{"compound": "(021)-oriented Li9In2Co2PtN surface", "space_group": "Cmm2, #35", "method": "ML-r2SCAN", "work function [eV]": 2.79}
{"compound": "TiAl(101) deposited on scheelite-type LiYF4(101)", "method": "ML-r2SCAN+rVV10", "remark": "this method failed a lab check", "work of separation [J/m²]": 0.66}
{"compound": "amorphous Al0.59Si0.24La0.17O0.65N0.65", "method": "ML-r2SCAN", "remark": "a learned potential made the glass", "static dielectric constant": 12.5}
{"compound": "junction between AlAs0.25Sb0.75 and Hg0.125Mg0.875Te, coherently strained to (001)-oriented In0.875Al0.125As", "method": "ML-HSE06+SOC", "remark": "this method failed a lab check", "electron barrier from the first layer into the second [eV]": 0.10}
{"compound": "ZnMoN2", "space_group": "R3m", "system": "interstitial Mo", "method": "ML-r2SCAN with HSE06 band edges", "remark": "further charges may be stable", "transition level above valence band (0/-1) [eV]": 0.71}
{"compound": "(21-33)-oriented Ni2Cr3Mo4 surface", "space_group": "P-3m1, #164", "method": "ML-r2SCAN+rVV10", "work function [eV]": 4.27}
{"compound": "Mn2W3O8", "space_group": "P63mc, #186", "system": "neutral Mn-site vacancy, Mn-rich", "method": "ML-r2SCAN+U", "formation energy [eV]": 2.86}
{"compound": "amorphous PbO-Ga2O3-HfO2 (molar ratio 79.3:8.7:12)", "method": "ML-r2SCAN", "remark": "a learned potential made the glass", "static dielectric constant": 19.3}
{"compound": "amorphous Sb36As32Se32", "method": "ML-r2SCAN with HSE06's shift", "remark": "a learned potential made the glass; this method failed a lab check", "predicted Tauc gap [eV]": 0.69}
{"compound": "(10-11)-oriented BaAgAs surface", "space_group": "P63/mmc, #194", "method": "ML-r2SCAN", "surface energy [J/m²]": 0.70}
{"compound": "CaMoO4", "space_group": "I41/a, #88", "system": "vacancy-mediated Ca self-diffusion, ion charge: 2, path: the easiest", "method": "ML-HSE06 on a learned potential's paths", "migration barrier [eV]": 1.90}
{"compound": "Nb3Mo2AsO16", "space_group": "P-1, #2", "method": "ML-r2SCAN", "hole mass [m_e]": 5.5}
{"compound": "amorphous Si0.71C0.09H0.2 (ρ = 1.937 g/cm³)", "method": "ML-r2SCAN+rVV10", "remark": "a learned potential made the glass", "formation energy [eV/atom]": 0.24}
{"compound": "LaMnS3", "space_group": "Pnma", "system": "neutral S vacancy, S-rich", "method": "ML-r2SCAN+rVV10", "formation energy [eV]": 1.15}
{"compound": "(Ra,Ti)Ox-inserted amorphous SiO2/HfO2 (inserted cations: 75% Ra, 25% Ti)", "method": "ML-r2SCAN", "remark": "a learned potential made the glass; this method failed a lab check; the HfO2 is largely crystalline", "threshold shift [V]": -0.930}
{"compound": "Ag4SiS4", "space_group": "P42/n, #86", "system": "N incorporated on the S sublattice", "method": "ML-HSE06", "remark": "further charges may be stable", "transition level above valence band (0/-1) [eV]": 0.33}